Approximate values from a learned model for materials that may not exist.

Task: estimate the ML-HSE06 with spin–orbit coupling result for the Al0.5625Ga0.4375As0.4375Sb0.5625/Hg0.125Zn0.4375Cd0.0625Mg0.375Se heterojunction grown on InP(001) (remark: this method failed a lab check).
Answer: barrier height for holes going from the first layer to the second layer 1.32 eV

Q: What does ML-r2SCAN+U give for a (11-1)-oriented surface of MgFeGe2O6 in C2/c (from the bulk band edges)?
A: The ionization potential (IP) is 5.28 eV.